Estimated by a model fitted to DFT

formula; space group; system; functional; remark; (1-/1+) level relative to the valence band maximum [eV]
hafnium oxide; Pca21, #29; (Na_{Hf}–V_{O}) defect complex; estimated HSE; shallow levels aren't counted; 1.19